Surrogate-model predictions

We ran ML-HSE06 on As replacing a Hf atom paired with a Cu interstitial in baddeleyite-type HfO2 (remark: shallow levels aren't counted) and found that its transition level above valence band (+2/0) is 2.93 eV. We ran estimated HSE06 on a Be atom occupying a Zr site paired with Si in place of one Zr atom in monoclinic ZrO2 (remark: shallow levels aren't counted) and found that its ε(+2/+1) above the valence band maximum is 0.48 eV. When the 1NN complex of Ge substituting for Al with As on the N sublattice in wurtzite AlN [P63mc] is calculated with surrogate HSE06 (remark: shallow levels aren't counted), the thermodynamic charge transition level (+1/-1) from the valence band is 4.53 eV. We ran surrogate HSE06 on the Co_Si-Sc_Si pair in 4H-SiC (remark: shallow levels aren't counted) and found that its transition level above valence band (0/-1) is 1.12 eV. When a complex of the Mn_i defect and the C_O substitutional defect at nearest-neighbour separation in cubic In2O3 is calculated with estimated HSE06 (remark: shallow levels aren't counted), the ε(+8/+6) − E_V is 0.76 eV. We ran estimated HSE06 on a complex of an extra Co atom between lattice sites and one Bi atom in place of a host Si atom at nearest-neighbour separation in c-Si (remark: shallow levels aren't counted) and found that its transition level above valence band (+2/+1) is 0.71 eV.